a-(Al2O3)0.266(HfO2)0.519(TiO2)0.215 by ML-r2SCAN+rVV10 (remark: a learned potential made the glass) -> formation energy E_f -3.46 eV/atom
ordered CaTe0.75S0.25 in P-4m2, (116)-oriented surface by ML-RPBE -> sulfur adsorption energy calculated with the RPBE functional -0.06 eV
Ge4IrLa2Ni3 in P4mm by ML-DFT-r2SCAN -> plasma frequency 4.01 eV
O7P2RbSc in P2_1/c by ML-r2SCAN+rVV10 -> estimated band-gap energy 5.52 eV
amorphous Zn45Ge22Hf17Sn16 oxide by ML-r2SCAN+rVV10 (remark: a learned potential made the glass) -> formation energy E_f -2.08 eV/atom
HfPd2 in P6/mmm by ML-DFT-r2SCAN -> E_f -0.70 eV/atom
GaAs/In0.6875Al0.3125As0.25Sb0.75 interface grown on InP(001) by ML-HSE06 with spin–orbit coupling (remark: this method failed a lab check) -> conduction band offset Ec(In0.6875Al0.3125As0.25Sb0.75) − Ec(GaAs) 0.42 eV
Ac2BaHgSe5 in I4/mcm, (112)-oriented surface by ML-r2SCAN+rVV10 -> IP 5.27 eV
Mg/ZnO(10-10) interface by ML-r2SCAN with HSE06 band edges (remark: this method failed a lab check) -> n-SBH -0.22 eV
amorphous Ga26Ta17Te37Se20 by ML-r2SCAN+rVV10 (remark: a learned potential made the glass) -> E 36.2 GPa
AsErFe2Ga2 in P4/mmm by ML-DFT-r2SCAN -> shear modulus of elasticity 52 GPa
bcc Ta, isolated Al impurity by ML-DFT-r2SCAN -> solution energy referenced to the solute's elemental chemical potential -0.41 eV